magnesium gallium iridium oxide (MgGaIrO₄) (space group Imma, No. 74) was studied in ML-r²SCAN, where its E_coh per atom equals 5.10 eV atom⁻¹.